Estimated by a model fitted to DFT

ML-predicted r2SCAN+rVV10 predicts that a cubic BAs(110)/cubic ScF3(110) stack has a work of separation of 0.8 J/m².